Surrogate-model predictions

Within ML-predicted r2SCAN+rVV10, FeB(210) on a SrSnO3(101) substrate (remark: this method failed a lab check: work of separation) is found to have a work of separation of 1.8 J/m².
Within ML-predicted r2SCAN+rVV10, Pm-3m SmRh(110) on P-6m2 ZrTe(10-11) is found to have a work of separation of 2.4 J/m².
Within ML-predicted r2SCAN+rVV10, MgTe2(100) on a MgI2(0001) substrate is found to have a work of separation of 0.2 J/m².
Pm-3m PrHg(110) on R-3m Sb(0001) was studied in ML-predicted r2SCAN+rVV10, where its work of separation equals 1.3 J/m².
YMg(100) on a HoRh(100) substrate was studied in ML-predicted r2SCAN+rVV10, where its work of separation equals 3.5 J/m².
Ba2PbO4(001) on a KSnAs(10-10) substrate was studied in ML-predicted r2SCAN+rVV10, where its work of separation equals 0.9 J/m².
TaN(11-20) (P-62m) on a NbRu(101) substrate was studied in ML-predicted r2SCAN+rVV10, where its work of separation equals 4 J/m².
Within ML-predicted r2SCAN+rVV10, InSb(100) on a TbNiSb(110) substrate is found to have a work of separation of 1.3 J/m².
Within ML-predicted r2SCAN+rVV10, P63/m LaBr3(11-20) on F-43m AlP(110) is found to have a work of separation of 0.4 J/m².
Hf3Te2(001) on an α-W(110) substrate was studied in ML-predicted r2SCAN+rVV10, where its work of separation equals 1.5 J/m².
YbSi2(11-20) on a monoclinic HfO2(11-1) substrate was studied in ML-predicted r2SCAN+rVV10 (remark: this method failed a lab check: work of separation), where its work of separation equals 1.1 J/m².
Within ML-predicted r2SCAN+rVV10, Pt(111) deposited on C49-structured HfSi2(111) (remark: this method has passed no lab check, and failed one on pairs that react) is found to have a work of separation of 4.5 J/m².
Within ML-predicted r2SCAN+rVV10, Ti(0001) on a monoclinic Ga2O3(100) substrate (remark: this method failed a lab check: work of separation) is found to have a work of separation of 2.7 J/m².
Within ML-predicted r2SCAN+rVV10, Fd-3m LaPt2(100) on Pm-3m Ni3Ge(100) is found to have a work of separation of 3.6 J/m².
Within ML-predicted r2SCAN+rVV10, P4/nmm LaOF(001) on I23 Bi12SiO20(110) is found to have a work of separation of 0.8 J/m².
P42/mnm ZnF2(101) on P42/mnm MgH2(110) was studied in ML-predicted r2SCAN+rVV10, where its work of separation equals 1.5 J/m².